Output of a DFT surrogate for materials that may not exist (not first-principles results):

With ML-r²SCAN, we obtain for monoclinic Ba$_3$AlN$_3$ (barium aluminum nitride) in C2/m (temperature: 300 K) a k$_L$ (no isotope scattering) of 1.61 W m⁻¹ K⁻¹.
With ML-DD-RSH-CAM, we obtain for a sulfur-for-phosphorus substitution ($\mathrm{S_{P}}$) in tetragonal aluminum monophosphide (AlP) in P4$_2$/mnm (remark: further charges may be stable) an E(0/+) - E$_{VBM}$ of 2.59 eV.
Calculations on SiO$_2$-MgO-ZnO glass (22 mol% MgO and 3 mol% ZnO, balance SiO$_2$) with ML-r2SCAN+rVV10 (remark: a learned potential made the glass) yield an energy of formation of -2.93 eV atom⁻¹.
With ML-r²SCAN, we obtain for tetragonal WRe$_2$N$_3$ (tungsten rhenium nitride) in P4/mmm a ΔH$_f$ of -0.17 eV atom⁻¹.
Calculations on N-terminated diamond(110) with a VRh$_3$ overlayer with ML-r2SCAN with HSE06 band edges (remark: this method failed a lab check) yield an E$_c$ − E$_F$ at the interface of 2.61 eV.
With ML-r2SCAN+rVV10 with HSE06 band edges, we obtain for LaSb$_5$O$_{12}$(10-14) on AgGaTe$_2$(110) a valence band offset of the film with respect to the substrate of -2.77 eV.
With ML-r²SCAN, we obtain for OsIr on amorphous HfO2 (remark: a learned potential made the glass) an unrelaxed W$_{sep}$ of 2.13 J m⁻².
With an ML model of a dielectric-dependent hybrid with spin–orbit coupling, we obtain for Ba0.5Ca0.5SnO3/CaSnO3 on BaHf0.5Ge0.5O3(001) (remark: this method failed a lab check) a valence band offset of the first layer with respect to the second layer of 0.03 eV.